Estimated by a model fitted to DFT

film of RuB2 (100) on PdCu3 (110) by surrogate r2SCAN+rVV10 → work per unit area to separate the interface into two free surfaces 3.54 J/m2
Fm-3m PaAs(100) on P63/mmc Pt2Si3(10-10) by surrogate r2SCAN+rVV10 → work per unit area to separate the interface into two free surfaces 1.9 J/m2
film of Cd (10-10) on CaTi2O4 (001) by surrogate r2SCAN+rVV10 → work per unit area to separate the interface into two free surfaces 1.18 J/m2
film of BaSnO3 (110) on ZnAl2O4 (110) by surrogate r2SCAN+rVV10 → work per unit area to separate the interface into two free surfaces 3.07 J/m2
film of K2S (111) on Na2S (110) by surrogate r2SCAN+rVV10 → work per unit area to separate the interface into two free surfaces 0.38 J/m2
Ni(001) on SrMoO4(001) (scheelite structure) by surrogate r2SCAN+rVV10 (remark: this method failed a lab check: a work of adhesion's change between two substrates) → reversible work per unit area to separate the interface into two free surfaces 1.15 J/m2
film of NbRh3 (100) on Mo3Ga (110) by surrogate r2SCAN+rVV10 → work per unit area to separate the interface into two free surfaces 5.12 J/m2
film of Ru (0001) on SnS2 (0001) by surrogate r2SCAN+rVV10 (remark: this method failed a lab check: work of separation) → work per unit area to separate the interface into two free surfaces 2.32 J/m2
film of VTc (110) on Zr2Ni (101) by surrogate r2SCAN+rVV10 → work per unit area to separate the interface into two free surfaces 4.16 J/m2
film of HoHg (110) on WO3 (001) by surrogate r2SCAN+rVV10 (remark: this method failed a lab check: work of separation) → work per unit area to separate the interface into two free surfaces 2.41 J/m2
film of Cu3NbS4 (100) on orthorhombic CaSnO3 (010) by surrogate r2SCAN+rVV10 → work per unit area to separate the interface into two free surfaces 1.05 J/m2
film of cubic CdSe (100) on cubic SrZrO3 (100) by surrogate r2SCAN+rVV10 → work per unit area to separate the interface into two free surfaces 1.04 J/m2
Immm V3B4(112) on P-3m1 PdTe2(0001) by surrogate r2SCAN+rVV10 → work per unit area to separate the interface into two free surfaces 1.83 J/m2
Fd-3m ZnAl2O4(110) on Immm Na2PtO2(001) by surrogate r2SCAN+rVV10 → work per unit area to separate the interface into two free surfaces 1.49 J/m2
film of ZrTe3 (001) on Os (0001) by surrogate r2SCAN+rVV10 → work per unit area to separate the interface into two free surfaces 1.74 J/m2
film of Ti8C5 (01-12) on BaSnO3 (110) by surrogate r2SCAN+rVV10 (remark: this method failed a lab check: work of separation) → work per unit area to separate the interface into two free surfaces 3.9 J/m2
Pca21 PtGeSe(010) on F-43m InP(100) by surrogate r2SCAN+rVV10 → work per unit area to separate the interface into two free surfaces 0.84 J/m2
film of Ca (111) on B13C2 (01-12) by surrogate r2SCAN+rVV10 → work per unit area to separate the interface into two free surfaces 3.02 J/m2
film of TaRu (110) on TaIr3 (111) by surrogate r2SCAN+rVV10 → work per unit area to separate the interface into two free surfaces 5.56 J/m2
film of NbP (103) on Ca2Ge (001) by surrogate r2SCAN+rVV10 (remark: this method failed a lab check: work of separation) → work per unit area to separate the interface into two free surfaces 1.88 J/m2
film of Nb3Si (100) on Na (110) by surrogate r2SCAN+rVV10 → work per unit area to separate the interface into two free surfaces 1.17 J/m2
film of KO (010) on CaSc2O4 (001) by surrogate r2SCAN+rVV10 → work per unit area to separate the interface into two free surfaces 0.83 J/m2
film of Mo (110) on FeAl3Si2 (100) by surrogate r2SCAN+rVV10 → work per unit area to separate the interface into two free surfaces 3.81 J/m2
film of Na (110) on CuRhO2 (01-12) by surrogate r2SCAN+rVV10 (remark: this method failed a lab check: work of separation) → work per unit area to separate the interface into two free surfaces 1.35 J/m2